Properties predicted by machine learning for possibly hypothetical materials (not calculations)

## Ca16Si17C34 (space group No. 216), interstitial calcium (Ca_i) diffusion, path: the easiest
ML-r2SCAN on a learned potential's paths results
migration energy: 1.13 eV

## RbBiSiO5 (space group Pna21), (110) surface, from the bulk band edges
ML-r²SCAN results
E_vac − E_VBM: 6.07 eV

## film of crystalline ReYN2 on a-ZrO2
ML-r²SCAN results
remark: a learned potential made the glass
unrelaxed Wad: 2.65 J/m²

## Hg solute in hcp Co at 850 K
ML-r²SCAN results
free energy of grain boundary segregation: -0.62 eV